Compound & Space group & Method & Long-wavelength birefringence \\
\hline
CsRbRe₈Te₁₈I₈O₈ & P-1 & ML-r²SCAN+rVV10 shifted to the HSE06 gap & 0.3 \\
Sr₂BiGaTe₅ & Cmc2₁ & ML-r²SCAN shifted to the HSE06 gap with spin–orbit coupling & 0.3 \\